To the reader: each result here is what a machine-learned model estimates the named functional would give, not a calculation or measurement. Some random noise has been added.

The entry for a Si atom occupying a Se lattice site paired with a Pd interstitial in 2H-tungsten(IV) selenide (P6_3/mmc, No. 194) records the ML-HSE06 hybrid DFT binding energy of the complex (energy released on pairing) for neutral pair from neutral constituents as 2.1 eV.
The short answer is that the ML-HSE06 hybrid DFT binding energy (positive if they attract) (between neutral defects) for Sb on O's site next to interstitial Pd in rutile SnO2 (P42/mnm) is 2.4 eV.
The entry for Mg on Ge's site next to Sr on Ge's site in rutile GeO2 (P42/mnm) records the ML-HSE06 hybrid DFT binding energy (positive if they attract) (between neutral defects) as 0.1 eV.
System: Cu on Zn's site next to interstitial vanadium in zinc-blende ZnS (F-43m); functional: ML-HSE06 hybrid DFT; binding energy of the complex for neutral defects (positive if bound): 4.1 eV.
Note that the ML-HSE06 hybrid DFT Eb (positive means attraction) for neutral defects for a Fe–C defect pair (Fe_Hf–C_i) in ferroelectric orthorhombic HfO2 is about 3.64 eV.
Here the binding energy Eb (neutral defects, positive if bound) for Ru_{i}–Sc_{Al} in alpha-aluminum(III) oxide is given by ML-HSE06 hybrid DFT as about 1.06 eV.
The value we adopt for the ML-HSE06 hybrid DFT E_bind (positive if bound) for neutral pair from neutral constituents of the Ta-Zr pair (Taᵢ–Zrᵢ) in zinc-blende ZnTe is about 0.76 eV.
For the pairing energy for neutral defects (positive = bound) of Zn on C's site next to interstitial W in C (Fd-3m), ML-HSE06 hybrid DFT yields about 6.40 eV.
The value we adopt for the ML-HSE06 hybrid DFT binding energy for neutral pair from neutral constituents (isolated defects minus complex) of a molybdenum interstitial defect neighboring oxygen-site phosphorus in cubic Y₂O₃ (Ia-3) is about 4.21 eV.
The ML-HSE06 hybrid DFT number for the binding energy (positive if they attract) (between neutral defects) of a B interstitial complexed with Al substituting for Sc in C-type Sc2O3 is about 1.0 eV.
